These calculated values have been blurred a little, so none is exact

approximate HSE06 gives Si substituting for Hf adjacent to C substituting for O (Si(Hf)–C(O)) in monoclinic hafnium dioxide (P21/c) an Eb (positive if bound) for (C(O)–Si(Hf)) (q = -2) formed from C(O) (q = -2) + Si(Hf) (q = 0) of 1.91 eV. approximate HSE06 predicts that interstitial C next to interstitial C in diamond cubic Si (Fd-3m) has an Eb (positive if bound) for neutral defects of 2.77 eV. approximate HSE06 predicts that Mg substituting for Si adjacent to B substituting for C (Mg(Si)–B(C)) in 4H-carborundum (P63mc) (remark: B_C–Mg_Si(+3) can rearrange into a lower defect; B_C–Mg_Si can rearrange into a lower defect) has an Eb (positive if bound) for (B(C)–Mg(Si)) (q = +3) formed from B(C) (q = +1) + Mg(Si) (q = +1) + h⁺ of 3.31 eV. approximate HSE06 predicts that the O self-interstitial adjacent to S substituting for O (O(i)–S(O)) in α-quartz silicon dioxide has an Eb (positive if bound) for (S(O)–O(i)) (q = 0) formed from S(O) (q = 0) + O(i) (q = 0) of 2.55 eV. approximate HSE06 predicts that Si substituting for Ga adjacent to Mn substituting for Ga (Si(Ga)–Mn(Ga)) in wurtzite gallium(III) nitride has an Eb (positive if bound) for neutral defects of 1.77 eV. approximate HSE06 gives Ta substituting for Hf adjacent to Sc substituting for Hf (Ta(Hf)–Sc(Hf)) in hafnium zirconate (Pc) (ordered alloy phase) an Eb (positive if bound) for (Sc(Hf)–Ta(Hf)) (q = +1) formed from Sc(Hf) (q = 0) + Ta(Hf) (q = +1) of -0.22 eV. approximate HSE06 gives Y substituting for Al adjacent to Y substituting for Al (Y(Al)–Y(Al)) in sapphire (aluminium oxide) an Eb (positive if bound) for Fermi energy at the valence band edge of -0.16 eV. approximate HSE06 gives Si on Ga's site next to Sn on Ga's site in β-Ga2O3 (C2/m) an Eb (positive if bound) for neutral defects of 0.28 eV. approximate HSE06 predicts that a Ga vacancy adjacent to Si substituting for Ga (V(Ga)–Si(Ga)) in indium gallium zinc oxide (P2/m) (ordered alloy phase) (remark: the host may rearrange around Si_Ga–v_Ga(+1); Si_Ga–v_Ga can rearrange into a lower defect; the host may rearrange around v_Ga(0); v_Ga can rearrange into a lower defect) has an Eb (positive if bound) for (Si(Ga)–V(Ga)) (q = +1) formed from Si(Ga) (q = +1) + V(Ga) (q = 0) of 0.47 eV.